Machine-learning estimates, not calculations

{"compound": "ordered Hf0.5Zr0.5O2", "space_group": "Pc, #7", "system": "complex of substitutional copper on the hafnium site and substitutional sulfur on the oxygen site, an ordered alloy", "method": "ML-hybrid DFT (HSE06)", "remark": "shallow levels aren't counted", "transition level (5+/3+) below E_c [eV]": 4.38}
{"compound": "low quartz (O2Si)", "system": "complex of substitutional gallium on the silicon site and the vanadium interstitial", "method": "ML-estimated hybrid DFT (HSE06)", "remark": "shallow levels aren't counted", "donor level (+/0) above E_v [eV]": 4.49}
{"compound": "monoclinic O2Zr", "system": "complex of substitutional titanium on the zirconium site and a zirconium antisite on the oxygen site", "method": "ML-predicted hybrid DFT (HSE06)", "E_b for Ti(Zr)′ + Zr(O)^× ⇌ (Ti(Zr)-Zr(O))′ (positive if bound) [eV]": 1.36}
{"compound": "cubic O3Y2", "space_group": "Ia-3, #206", "system": "complex of substitutional carbon on the oxygen site and substitutional tellurium on the oxygen site", "method": "surrogate hybrid DFT (HSE06)", "remark": "shallow levels aren't counted", "double donor level (2+/+) above E_v [eV]": 3.03}
{"compound": "polar orthorhombic HfO2", "space_group": "Pca2_1, #29", "system": "complex of an oxygen antisite on the hafnium site and the potassium interstitial", "method": "ML-predicted hybrid DFT (HSE06)", "E_b for O(Hf)′′′′′ + K(i)′ ⇌ (O(Hf)-K(i))′′′′′′ (positive if bound) [eV]": 2.38}
{"compound": "GaSb-I", "system": "complex of substitutional nitrogen on the antimony site and substitutional yttrium on the gallium site", "method": "estimated hybrid DFT (HSE06)", "E_b for N(Sb)^× + Y(Ga)^× ⇌ (N(Sb)-Y(Ga))^× (positive if bound) [eV]": 0.73}
{"compound": "α-SnO", "space_group": "P4/nmm", "system": "Mg on Sn's site next to Mn on Sn's site", "method": "estimated hybrid DFT (HSE06)", "remark": "shallow levels aren't counted", "donor level (+/0) above E_v [eV]": 0.15}
{"compound": "wurtzite BeO", "system": "complex of substitutional scandium on the beryllium site and the cobalt interstitial", "method": "surrogate hybrid DFT (HSE06)", "E_b for Sc(Be)^• + Co(i)^× ⇌ (Sc(Be)-Co(i))^• (positive if bound) [eV]": 0.99}